compound  space group  method  index of refraction at 589 nm
RbCeCsS3  Cmcm, No. 63  ML-r2SCAN+rVV10 shifted to the HSE06 gap  2.4
K2PbThS4  P2/m  ML-r2SCAN+rVV10 shifted to the HSE06 gap  2.5